Values estimated by a neural network for known or invented materials:

With ML-r2SCAN, we obtain for the zinc sulfide (110)/zirconium nitride interface a specific interfacial energy of 0.98 J m⁻².